Estimates, from a fitted model

# ML-estimated lattice constant a [Å]; ML-estimated melting point [kelvins]; ML-estimated enthalpy of formation [eV/atom]; ML-estimated room-temperature thermal conductivity [W/(m K)]
P-31m Pr3H8, 5.89 1337 -0.63 4.35
I4/mmm RbAuO, 9.7 1013 -0.9 1.23
P-3m1 TiTe4Sb4, 4.63 895 -0.31 0.77
P4/nmm BiY2C, 4.21 2045 -0.8 6.8
P6_3 Dy3Be0.01Mg0.49SiSe7, 10.2 1471 -1.6 0.77
Pm-3n Nb3O, 5.08 2134 -1.1 18.5
I-4 Si5H8Br4, 8.5 313 -0.25 2.71
Pm-3m InDy3O, 4.73 2001 -1.6 17.5
P63/m La3Mo(ClSe2)3, 11.7 1302 -1.8 0.82
P63/m Na1.98Li0.02Zn2Te3O9, 8.8 979 -1.5 1.32
Fd-3m CaRu2, 7.1 1735 -0.05 17.2
I4_1/a CsBGe4N4, 8.2 1044 -0.27 3.19
Im-3 N18H4Ba12Fe, 8.8 1150 -0.70 1.68
P6_3 FeGe3H7NO6, 8.8 672 -1.0 1.42
P321 La3Ga2.16Al2.84SnO14, 8.3 1915 -3.1 1.72
Fm-3m PtOsIrNi, 3.87 1945 0.02 37.5
I4/mmm Rh2EuGe2, 4.14 1649 -0.9 17.2
P4/nmm FeNiSb, 4.64 1226 -0.17 17.4
P4mm Mn0.03Ba0.97Zr0.14Ti0.56Ge0.3O3, 4.55 1818 -3.2 2.23
P6_322 PtV3Te6, 7.1 1178 -0.44 1.44
Pm-3m Pt3Co0.87Cu0.13, 3.89 1675 -0.08 43.4
R-3m RbGdSe1.6S0.4, 4.26 1676 -2.0 1.57
Fm-3m P0.83Pd5.17, 6.6 1427 -0.31 25.9
P-3m1 Mn2Ce4P5, 4.52 1783 -1.4 2.69